Estimated by a model fitted to DFT

- YAg(110)/V<sub>8</sub>N(100) interface: ML-predicted r2SCAN+rVV10 separation work 3.19 J/m2
- LaZn(100)/LaMg<sub>2</sub>(100) interface: ML-predicted r2SCAN+rVV10 separation work 2.06 J/m2
- Hf<sub>3</sub>Te<sub>2</sub>(001)/Ba<sub>2</sub>Nb<sub>5</sub>O<sub>9</sub>(001) interface: ML-predicted r2SCAN+rVV10 separation work 0.79 J/m2
- FePt(100)/NaCl(100) interface: ML-predicted r2SCAN+rVV10 (remark: this method failed a lab check: work of separation) separation work 0.58 J/m2
- Fm-3m Mg2Si(110) on Cmcm BaPdS2(110): ML-predicted r2SCAN+rVV10 separation work 0.88 J/m2
- AlSb(100)/Sr<sub>3</sub>Ti<sub>2</sub>O<sub>7</sub>(001) interface: ML-predicted r2SCAN+rVV10 separation work 1.08 J/m2
- ScAl<sub>3</sub>(110)/RbHoO<sub>2</sub>(0001) interface: ML-predicted r2SCAN+rVV10 (remark: this method failed a lab check: work of separation) separation work 0.34 J/m2
- Zn(0001)/Ir<sub>3</sub>Si(001) interface: ML-predicted r2SCAN+rVV10 separation work 3.81 J/m2
- film of TiN(001) on YVO<sub>4</sub>(110): ML-predicted r2SCAN+rVV10 (remark: this method failed a lab check: a work of adhesion's change between two substrates) ideal work of separation (W<sub>sep</sub>) 1.01 J/m2
- P4/nmm ZrS(001) on Fm-3m Au(111): ML-predicted r2SCAN+rVV10 separation work 0.96 J/m2
- film of Au(001) on KTaO<sub>3</sub>(110): ML-predicted r2SCAN+rVV10 (remark: this method failed a lab check: a work of adhesion's change between two substrates) ideal work of separation (W<sub>sep</sub>) 0.64 J/m2
- CoGa<sub>3</sub>(111)/Li<sub>3</sub>As(10-10) interface: ML-predicted r2SCAN+rVV10 (remark: this method failed a lab check: work of separation) separation work 1.09 J/m2
- VB<sub>2</sub>(10-12)/NbO(100) interface: ML-predicted r2SCAN+rVV10 separation work 5.25 J/m2
- CaZn<sub>2</sub>As<sub>2</sub>(10-11)/PbClF(001) interface: ML-predicted r2SCAN+rVV10 separation work 0.43 J/m2
- bcc W(110)/Ir<sub>2</sub>Si(100) interface: ML-predicted r2SCAN+rVV10 separation work 5.46 J/m2
- Cu<sub>2</sub>CdGeTe<sub>4</sub>(001)/Ca<sub>4</sub>P<sub>2</sub>O(001) interface: ML-predicted r2SCAN+rVV10 separation work 0.88 J/m2